Estimates, from a fitted model

Table. ML-estimated longitudinal sound velocity [km/s].
NaSi0.97As0.03 = 4.6
AgInMg2Se4 = 3.9
Br2O11Sm8 = 4.9
CrAgTe2 = 3.3
Ir0.4Au0.6Br3 = 2.0
As4Ba3Ho2S16 = 3.7
Cd3Ga2Ge3O12 = 6.0
Ce3Cu0.0162Ag0.7938SnS7 = 4.3
BaCd1.47Co0.53As2 = 3.8
CoSbSi = 5.9
ZrPd0.4Fe1.6 = 5.4
Ba0.92Ni4Sb10.27Sn1.73 = 4.2
Ba3CsO9Te2 (P6_3/mmc, no. 194) = 4.3
Zr1.12Rh0.98Sb0.81As0.09 = 5.2
I3N = 2.0
Dy3Ni11Ga4 = 5.0